Sc₄HfO in R3̄m, (011̄5)-oriented surface
functional: ML-r2SCAN
surface formation energy: 1.38 J/m^2

TiMoCo₂Si₂ in Pmn2₁, (110)-oriented surface
functional: ML-r2SCAN+rVV10
surface formation energy: 3.02 J/m^2

(SeOF₃)(ScF₄) in R3m, (123̄2)-oriented surface
functional: ML-r2SCAN+rVV10
surface formation energy: 0.26 J/m^2

Mg6Ta5NbOCl2F32 in P1, (01-1) surface
functional: ML-r2SCAN+rVV10
surface formation energy: 0.42 J/m^2

Ba₅Sb₂P in C2/c, (211̄)-oriented surface
functional: ML-r2SCAN
surface formation energy: 0.45 J/m^2

Mg9Ag2Pd16 in Pmc21, (111) surface
functional: ML-r2SCAN+rVV10
surface formation energy: 1.70 J/m^2

RuAu₃ in I4/mmm, (116)-oriented surface
functional: ML-r2SCAN
surface formation energy: 1.11 J/m^2

Sc₂Ir₆P in Fm3̄m, (110)-oriented surface
functional: ML-r2SCAN
surface formation energy: 2.40 J/m^2